These calculated values have been blurred a little, so none is exact

When the Sn_{Si}–V_{O} complex in α-quartz SiO2 (#154) is calculated with approximate HSE, the binding energy for Sn_{Si}^{-1} + V_{O}^{0} -> (Sn_{Si}–V_{O})^{-1} (positive means attraction) is 1.75 eV.

When the Lu_{Hf}–Mg_{Hf} complex in m-HfO2 is calculated with approximate HSE (remark: the host may rearrange around Lu_Hf–Mg_Hf(-1)), the binding energy for Lu_{Hf}^{-1} + Mg_{Hf}^{0} -> (Lu_{Hf}–Mg_{Hf})^{-1} (positive means attraction) is 0.28 eV.

When F on O's site next to Ga on Zr's site in monoclinic ZrO2 (P21/c) is calculated with approximate HSE, the trap level Et − Ev (0/−2) is 5.05 eV.